Estimates, from a fitted model

Columns: ML-estimated high-frequency dielectric constant; ML-estimated band gap energy [eV]; ML-estimated bulk modulus [GPa]
LiSbGeS₅ 6.1, 2.2, 23.9
Rb2HfO3 3.03, 4.9, 57
Gd₄Al₂Sn₃O₁₅ 3.89, 5.0, 173
Fe₇P₁₀Cl₈O₁₈ 3.30, 2.8, 30.4
SO 3.18, 3.5, 9.1
Ba₃Sm₂In₂O₉ 4.10, 4.0, 111
Er2Ti4O11 4.85, 3.3, 168